orthorhombic RuSb2(101) on a tetragonal HfO2(100) substrate
functional: ML-r2SCAN+rVV10 with HSE06 band edges
band offset VBM(RuSb2) − VBM(HfO2): 3.56 eV

monoclinic Ga7ScN8 (#8)
functional: ML-r2SCAN meta-GGA
bulk modulus B: 187 GPa

orthorhombic Au3ZnSr4Ba10 (#47)
functional: ML-r2SCAN meta-GGA
shear elastic modulus: 7.2 GPa

trigonal Re2WN (#156)
functional: ML-r2SCAN meta-GGA
bulk modulus B: 367 GPa